formula, theory, dens. [g/cm^3]
a-As14Sb24Te7S55 (at.%), an ML model of a learned potential, 3.91
amorphous Si62Sc34Ta4 oxide, an ML model of a learned potential, 2.88
a-Te70Ge20Se10, an ML model of a learned potential, 5.22
a-Ga30Te58Se12 (at.%), an ML model of a learned potential, 5.17
a-Ge24Te76 (at.%), an ML model of a learned potential, 5.34
"a-Ga2O3–Al2O3–La2O3 (50 mol% Ga2O3, 41 mol% Al2O3, 9 mol% La2O3)", an ML model of a learned potential, 4.03
a-Sr0.45Si0.43Y0.12O1.08N0.27, an ML model of a learned potential, 3.89
"a-SiO2–Ta2O5–Sc2O3 (74.2 mol% SiO2, 14.5 mol% Ta2O5, 11.3 mol% Sc2O3)", an ML model of a learned potential, 3.62